ML-r²SCAN+rVV10 predicts that AgAsO2(10-11) surface (R-3, #148) has an E_surf of 0.37 J/m².

ML-DFT (r2SCAN) predicts that FeNi3C2(11-24) surface (P6/mmm, #191) has an E_surf of 1.64 J/m².

ML-DFT (r2SCAN) gives CaCd2Sb2(0001) surface (P-3m1, #164) an E_surf of 0.36 J/m².

ML-DFT (r2SCAN) gives SiSb2(2 0 1) surface (Pa-3, #205) an E_surf of 0.39 J/m².

ML-DFT (r2SCAN) predicts that the (0001) surface of Al3B2 (R-3c) has an E_surf of 1.16 J/m².

ML-DFT (r2SCAN) predicts that TiAg2SnSb2(0 1 0) surface (Fddd, #70) has an E_surf of 0.57 J/m².

ML-DFT (r2SCAN) gives the (113) surface of Pt5AlRh (P4/mmm) an E_surf of 1.85 J/m².

ML-DFT (r2SCAN) gives Mn3AlAs3(1 1 -1) surface (Cm, #8) an E_surf of 0.66 J/m².

ML-DFT (r2SCAN) predicts that TbNi2Sn2(3 0 1) surface (I4/mmm, #139) has an E_surf of 1.04 J/m².

ML-DFT (r2SCAN) predicts that La6Y4Sn10O35(2 1 1) surface (P41212, #92) has an E_surf of 1.40 J/m².

ML-DFT (r2SCAN) predicts that SrMg2N2(20-21) surface (P-3m1, #164) has an E_surf of 1.01 J/m².

ML-DFT (r2SCAN) predicts that the (100) surface of NbW2B (Pmmn) has an E_surf of 3.50 J/m².